Machine-learning estimates, not calculations

tetragonal Ta2Si(101)/tetragonal K2MgH4(001) by ML-predicted r²SCAN+rVV10 (remark: this method failed a lab check: work of separation) => work of separation 0.87 J/m²
cubic YPt3(100)/α-Pt2Si(100) by ML-predicted r²SCAN+rVV10 => work of separation 3.51 J/m²
cubic PtSn2(110)/trigonal Ti6O(10-10) by ML-predicted r²SCAN+rVV10 => work of separation 3.1 J/m²
hexagonal Ru(0001)/cubic Mo3Ge(100) by ML-predicted r²SCAN+rVV10 => work of separation 4.59 J/m²
hexagonal Tc(10-10)/cubic CoGa(110) by ML-predicted r²SCAN+rVV10 => work of separation 3.98 J/m²
Pm-3m TiIr3(111) on Pnma YScO3(110) by ML-predicted r²SCAN+rVV10 (remark: this method failed a lab check: work of separation) => work of separation 2.04 J/m²
perovskite Ti3AlC(111)/tetragonal TaP(101) by ML-predicted r²SCAN+rVV10 => work of separation 3.93 J/m²
InSe(0001) (P-6m2)/cubic Tl2PtCl6(111) by ML-predicted r²SCAN+rVV10 => work of separation 0.26 J/m²